Properties predicted by machine learning for real and hypothetical materials (not simulated directly).

When N incorporated on the O sublattice in Ag2Ge4O9 (P21212, #18) is calculated with ML-r²SCAN with HSE06 band edges (remark: further charges may be stable), the transition level ε(0/+) measured from the VBM is 0.2 eV. We ran ML-DD-RSH-CAM on interstitial As in As2Se3 (R-3m) (remark: further charges may be stable) and found that its transition level ε(0/+) measured from the VBM is 0.7 eV.